Formula  Space group  Theory  Reflectance (λ = 550 nm) [%]
SrRhAcGe2  I-4m2  ML-r2SCAN  46.3
Pd6Cu5Se  Immm  ML-r2SCAN  59.1
AlSc₂P  Cmcm  ML-r2SCAN  44.3
AlPtTa  P6₃/mmc  ML-r2SCAN  56.3
Ca3MgCu2  C2/m  ML-r2SCAN  71.9
PtSc₂  P3̄m1  ML-r2SCAN+rVV10  47.3
AlSc₄BO₃  Pmmn  ML-r2SCAN  44.3
ZnAl₂Sc₂  P6₃/mmc  ML-r2SCAN  52.4
ErRh3Ge2  P6/mmm  ML-r2SCAN  60.5
RuNi₂TiC  P4/mmm  ML-r2SCAN  55.0
PtCoSc₂  Fm3̄m  ML-r2SCAN  48.0
SnCu₄In₂AlMn₈Ge₂  Cmmm  ML-r2SCAN  52.4
YBa₄Sb  P6mm  ML-r2SCAN  37.2
AuCu₂MgSc₄  R3̄m  ML-r2SCAN  46.1
Au₅Mg₁₂Ba₂  R3̄m  ML-r2SCAN  68.4
Ga₂VFe  P4/mmm  ML-r2SCAN  52.3